{"formula": "Pt2AuB", "sg": "R-3m, No. 166", "xc": "ML-DFT (r2SCAN)", "E_form [eV/atom]": -0.1}
{"formula": "AlAgO", "sg": "I4mm", "xc": "ML-DFT (r2SCAN)", "E_form [eV/atom]": -1.6}
{"formula": "PdSiBr", "sg": "Pmmn, No. 59", "xc": "ML-r²SCAN+rVV10", "E_form [eV/atom]": -0.5}
{"formula": "Ta2IrSi2", "sg": "C2/m", "xc": "ML-DFT (r2SCAN)", "E_form [eV/atom]": -0.7}
{"formula": "FrSc5S8", "sg": "Pmmn", "xc": "ML-r²SCANh", "E_form [eV/atom]": -2.2}
{"formula": "FeGa4Zn2BeSb4Se4", "sg": "R3m, No. 160", "xc": "ML-DFT (r2SCAN)", "E_form [eV/atom]": -0.4}
{"formula": "Pt3FeZnAl3Y16", "sg": "C2/m, No. 12", "xc": "ML-DFT (r2SCAN)", "E_form [eV/atom]": -0.5}
{"formula": "LiY2AgS4", "sg": "P2/m", "xc": "ML-DFT (r2SCAN)", "E_form [eV/atom]": -1.8}
{"formula": "TiZr2O6", "sg": "P4/nmm", "xc": "ML-r²SCAN+U", "E_form [eV/atom]": -3.5}
{"formula": "MgSb2", "sg": "P2_1/c, No. 14", "xc": "ML-DFT (r2SCAN)", "E_form [eV/atom]": -0.2}
{"formula": "CaAl2N2", "sg": "P63/mmc", "xc": "ML-DFT (r2SCAN)", "E_form [eV/atom]": -1.2}
{"formula": "Ga5Al10Sb8As7", "sg": "C2", "xc": "ML-r²SCAN+rVV10", "E_form [eV/atom]": -0.4}
{"formula": "Al6Ge3Te8Pb4Se2", "sg": "C2/c, No. 15", "xc": "ML-r²SCAN+rVV10", "E_form [eV/atom]": -0.5}
{"formula": "BaSiB2Se6", "sg": "P1, No. 1", "xc": "ML-DFT (r2SCAN)", "E_form [eV/atom]": -0.8}
{"formula": "CeThSi4", "sg": "I-4m2", "xc": "ML-DFT (r2SCAN)", "E_form [eV/atom]": -0.6}
{"formula": "Hf9Si3Ir4Pb3", "sg": "Imm2, No. 44", "xc": "ML-DFT (r2SCAN)", "E_form [eV/atom]": -0.7}